Values estimated by a neural network for materials that may not exist:

We ran ML-HSE06 hybrid DFT on SrSO3 [Pnma] and found that its high-frequency dielectric constant ε∞ is 2.84.

When tetragonal Co₁₂Cu₃BiO₂₄ [P4₁, #76] is calculated with ML-r²SCAN+U+rVV10 and HSE06, the high-frequency dielectric constant ε∞ is 7.07.

When monoclinic CaZn₇Ge₇SeO₂₅ [C2/c, #15] is calculated with ML-r2SCAN meta-GGA, the high-frequency dielectric constant ε∞ is 3.65.

When tetragonal Ac₂Po₅O₁₃ [I4̄m2, #119] is calculated with ML-HSE06 hybrid DFT, the high-frequency dielectric constant ε∞ is 5.34.

When orthorhombic Ho₂CoO₄ [Pnma, #62] is calculated with ML-r²SCAN+U and PBEsol+U, the high-frequency dielectric constant ε∞ is 4.32.

We ran ML-r2SCAN meta-GGA on orthorhombic Tb₂MnZn₅Se₅S₄ [Imma, #74] and found that its electronic dielectric permittivity εel (r2SCAN meta-GGA) is 6.67.

We ran ML-HSE06 hybrid DFT on C6H20CuN10 [P-1] and found that its high-frequency dielectric constant ε∞ is 2.64.

We ran ML-r²SCAN and r²SCAN+rVV10 on monoclinic C₁₆H₈Ag₂F₆N₂O₄ [C2/c, #15] and found that its high-frequency dielectric constant ε∞ is 3.08.